These calculated values have been blurred a little, so none is exact

[approximate hybrid DFT (HSE06)] CaF2 (Fm-3m), Na on Ca's site next to a vacancy of F: transition level ε(2-/-) measured from the VBM = 8.86 eV
[approximate hybrid DFT (HSE06)] Hf1 O2 (#29), hydrogen interstitial paired with a titanium dopant on a hafnium site: transition level ε(2-/0) measured down from the CBM = 1.63 eV
[approximate hybrid DFT (HSE06)] β-Ga2O3 (C2/m), Be on Ga's site next to C on O's site: association energy (isolated defects minus complex) for (Be_Ga-C_O)′′ formed from Be_Ga′ + C_O′ = -1.21 eV
[approximate hybrid DFT (HSE06)] low quartz (SiO₂), nitrogen dopant on an oxygen site paired with a nitrogen dopant on an oxygen site (remark: the host may rearrange around N_O–N_O(0); N_O–N_O(0) may not be converged): transition level ε(-/0) measured from the VBM = 4.09 eV
[approximate hybrid DFT (HSE06)] 4H-SiC, fluorine interstitial paired with a phosphorus dopant on a silicon site: association energy (isolated defects minus complex) for EF = Ev + Eg/2 = 0.48 eV
[approximate hybrid DFT (HSE06)] c-In₂O₃, fluorine interstitial paired with a zinc dopant on an indium site (remark: Zn_In–F_i(+1) can rearrange into a lower defect; Zn_In–F_i can rearrange into a lower defect; the host may rearrange around Zn_In(+1); F_i can rearrange into a lower defect): association energy (isolated defects minus complex) for (Zn_In-Fᵢ)• formed from Zn_In• + Fᵢ× = 0.79 eV
[approximate hybrid DFT (HSE06)] zinc-blende GaSb (#216), antimony vacancy paired with a tellurium dopant on an antimony site (remark: the host may rearrange around Te_Sb–v_Sb(+2); Te_Sb–v_Sb(0) can rearrange into a lower defect; the host may rearrange around Te_Sb–v_Sb(0); Te_Sb–v_Sb can rearrange into a lower defect): transition level ε(0/2+) measured from the VBM = 0.18 eV
[approximate hybrid DFT (HSE06)] cubic Sc₂O₃ (#206), hydrogen interstitial paired with a zirconium dopant on a scandium site: association energy (isolated defects minus complex) for neutral defects = 3.27 eV
[approximate hybrid DFT (HSE06)] wurtzite GaN, indium dopant on a gallium site paired with a fluorine dopant on a nitrogen site: transition level ε(0/2+) measured from the VBM = 2.29 eV
[approximate hybrid DFT (HSE06)] monoclinic ZrO₂ (#14), fluorine interstitial paired with a scandium dopant on a zirconium site (remark: Sc_Zr–F_i can rearrange into a lower defect; F_i can rearrange into a lower defect): association energy (isolated defects minus complex) for (Sc_Zr-Fᵢ)′′ formed from Sc_Zr′ + Fᵢ′ = 0.16 eV
[approximate hybrid DFT (HSE06)] corundum (Al₂O₃), silicon dopant on an aluminum site paired with a hafnium dopant on an aluminum site: transition level ε(2-/0) measured down from the CBM = 0.36 eV
[approximate hybrid DFT (HSE06)] Hf1 O4 Zr1 (#7), tungsten dopant on a hafnium site paired with a nitrogen dopant on an oxygen site, an ordered alloy (remark: some electrons of N_O–W_Hf(-4) may be the host's own; some electrons of N_O–W_Hf(-5) may be the host's own; N_O–W_Hf(-5) may not be converged; a level of N_O–W_Hf may be missing): transition level ε(5-/4-) measured from the VBM = 5.39 eV
[approximate DFT (r2SCAN)] zinc-blende GaAs, vacancy-assisted diffusion of substitutional aluminum on gallium sites, q=-3: migration barrier in all three dimensions = 1.66 eV
[approximate hybrid DFT (HSE06)] hexagonal La₂O₃, nitrogen dopant on an oxygen site paired with a nitrogen dopant on an oxygen site (remark: a level of N_O–N_O may be missing): association energy (isolated defects minus complex) for neutral defects = 1.27 eV
[approximate hybrid DFT (HSE06)] wurtzite AlN (#186), yttrium dopant on an aluminum site paired with a silicon dopant on an aluminum site: association energy (isolated defects minus complex) for neutral defects = 0.39 eV
[approximate hybrid DFT (HSE06)] zircon (ZrSiO₄), yttrium dopant on a zirconium site paired with an aluminum dopant on a silicon site: transition level ε(-/0) measured from the VBM = 0.1 eV
[approximate hybrid DFT (HSE06)] B1 N1 (#216), nitrogen vacancy paired with a beryllium dopant on a boron site (remark: v_N can rearrange into a lower defect): association energy (isolated defects minus complex) for EF = Ev + Eg/2 = 1.73 eV
[approximate hybrid DFT (HSE06)] 2H-WSe₂, tungsten vacancy paired with a molybdenum dopant on a tungsten site: association energy (isolated defects minus complex) for neutral defects = 0.17 eV
[approximate hybrid DFT (HSE06)] diamond cubic Si (Fd-3m), Ge on Si's site next to In on Si's site (remark: Ge_Si–In_Si(+1) may not be converged; Ge_Si–In_Si(0) may not be converged; at or just beyond a band edge in HSE06): transition level ε(0/+) measured from the VBM = 0.23 eV
[approximate DFT (r2SCAN)] zinc-blende ZnTe, nickel hopping between interstitial positions, q=+1, unpaired electrons: 1 (remark: By the program's test, r2SCAN's top is a crossing of two electronic states, and not a smooth saddle): migration barrier in all three dimensions = 0.4 eV
[approximate hybrid DFT (HSE06)] cubic Y₂O₃, oxygen vacancy paired with a silicon dopant on an yttrium site: transition level ε(3-/-) measured down from the CBM = 0.67 eV
[approximate hybrid DFT (HSE06)] zinc-blende SiGe (F-43m), vacancy of Si next to interstitial O, an ordered alloy (remark: v_Si–O_i(-1) can rearrange into a lower defect; v_Si–O_i(-2) can rearrange into a lower defect): transition level ε(2-/-) measured from the VBM = 0.77 eV
[approximate DFT (r2SCAN)] InGaZnO4 (P2/m), As migration by the interstitial mechanism, ordered crystalline, charge +3: energy barrier for migration along [0 1 0] = 1.09 eV
[approximate hybrid DFT (HSE06)] α-quartz GeO₂, arsenic hopping between interstitial positions, q=-1: migration barrier at least along [0 0 1] = 1.55 eV
[approximate hybrid DFT (HSE06)] sphalerite (ZnS), sulfur vacancy paired with an aluminum dopant on a zinc site: association energy (isolated defects minus complex) for (Al_Zn-V_S)• formed from Al_Zn• + V_S× = -0.52 eV
[approximate DFT (r2SCAN)] zinc-blende AlAs, vacancy-assisted diffusion of substitutional iron on aluminum sites, q=-3, unpaired electrons: 5: migration barrier in all three dimensions = 1.16 eV
[approximate hybrid DFT (HSE06)] β-Si₃N₄ (#176), hafnium dopant on a silicon site paired with a hafnium dopant on a silicon site (remark: some electrons of Hf_Si–Hf_Si(-3) may be the host's own): transition level ε(3-/2-) measured from the VBM = 5.21 eV
[approximate DFT (r2SCAN)] SrTiO3 (I4/mcm), F migration by the interstitial mechanism, tetragonal, charge +1 (remark: r2SCAN's barrier changed by +0.56 eV from the smaller supercell to the larger, so it may not be converged in the cell's size; At the highest saddle the closed shell isn't the lowest electronic state): migration barrier in all three dimensions = 2.58 eV
[approximate hybrid DFT (HSE06)] C (Fd-3m), B on C's site next to Be on C's site: association energy (isolated defects minus complex) for neutral defects = 2.59 eV
[approximate DFT (r2SCAN)] orthorhombic Si₂N₂O, chromium hopping between interstitial positions, q=+1, unpaired electrons: 5: energy barrier for migration along [0 0 1] = 0.82 eV
[approximate hybrid DFT (HSE06)] rutile SnO₂ (#136), zinc dopant on a tin site paired with a zinc dopant on a tin site (remark: Zn_Sn–Zn_Sn(-4) may not be converged): association energy (isolated defects minus complex) for n-type limit, EF = Ec = -1.89 eV
[approximate hybrid DFT (HSE06)] wurtzite ZnO, sulfur dopant on an oxygen site paired with a lithium dopant on a zinc site: transition level ε(-/+) measured from the VBM = 1.13 eV